Values estimated by a neural network for materials that may not exist.

| Formula | Space group | Functional | G-modulus [GPa] |
|---|---|---|---|
| F30Ga5Li4 | P-1, No. 2 | ML-r2SCAN+U+rVV10 | 16.7 |